Machine-learning estimates, not calculations

[estimated r2SCAN+rVV10] bcc W(100)/AlF₃(112̄0) stack (remark: this method failed a lab check: work of separation): work of separation = 1.04 J/m²
[estimated r2SCAN+rVV10] P213 CoSi(111) on Pm-3m CoGa(111): work of separation = 4.08 J/m²
[estimated r2SCAN+rVV10] P-3m1 Ge2Sb2Te5(0001) on Fm-3m K2Te(111): work of separation = 0.21 J/m²
[estimated r2SCAN+rVV10] TiAl₃(001)/Cu₂S(101) stack (remark: this method failed a lab check: work of separation): work of separation = 2.6 J/m²